According to ML-r2SCAN, Zr solute in hcp Co at 650 K has a free energy of segregation to grain boundaries of -0.89 eV. At the ML-r2SCAN level, Ta dissolved in Ti at 600 K shows a free energy of segregation to grain boundaries of -0.21 eV.